Estimates, from a fitted model

# ML-estimated band gap [electron volts]; ML-estimated volume per atom [Å³]; ML-estimated modulus of rigidity [GPa]
CuI2 1.48, 32.1, 8.8
K6Ta0.53Nb3.47S25 1.95, 24.7, 11.2
Zn0.97Hg0.03Te 2.04, 28.2, 23.0
Ir6In31.6Al0.4S21 1.49, 23.0, 27.5
LaOTbS2 2.50, 20.9, 40.5
Rb2ZnSb2S5 2.24, 28.0, 11.6
Ca3Ga2N4 2.90, 13.91, 69
Na6O4Zn 3.40, 13.80, 29.9